Surrogate-model predictions

Pb(001) on Ta-ended TaN(10−12) (tungsten carbide structure) by surrogate r2SCAN+rVV10 (remark: this method has passed no lab check, and failed one on pairs that react) → reversible work per unit area to separate the interface into two free surfaces 2.3 J/m²
Nb₃Al₂C(100) (P4₁32)/IrO₂(110) (P4₂/mnm) by surrogate r2SCAN+rVV10 → work per unit area to separate the interface into two free surfaces 4.4 J/m²
P42/mnm TaO2(110) on Pm-3n V3Sb(100) by surrogate r2SCAN+rVV10 → work per unit area to separate the interface into two free surfaces 2.5 J/m²
Pd(100) (Fm3̄m)/Pd₇Se₂(001) (P2₁/c) by surrogate r2SCAN+rVV10 → work per unit area to separate the interface into two free surfaces 3 J/m²